# Surrogate-model predictions for materials that may not exist (not calculations)

- TlCuPO₄ (#15), absolute temperature 300 K: ML-r²SCAN lattice thermal diffusivity 0.5 mm²/s
- PrAgTe₂ (#113): ML-r2SCAN+rVV10 E_coh (SOC) 4.0 eV per atom